compound, symmetry, case, theory, remark, result
a-SiO2/a-HfO2 heterostructure with a ternary oxide interlayer of 75 cation% Yb and 25 cation% Y, -, -, ML-r2SCAN, a learned potential made the glass; this method failed a lab check; the HfO2 is largely crystalline, threshold voltage shift ΔVth -0.297 V
AlBi3O6, Immm, "native bismuth interstitial (Bi_i), in the growth that favours it most", ML-r²SCAN with HSE06 band edges, further charges may be stable, formation energy with the Fermi level at midgap 3.00 eV
Cs2BaCl4, I-42d, -, ML-r²SCAN+rVV10, -, compression modulus 22.6 GPa
Ca6CuNiSi4, P42/mcm, -, ML-HSE06, -, estimated bandgap energy 0.00 eV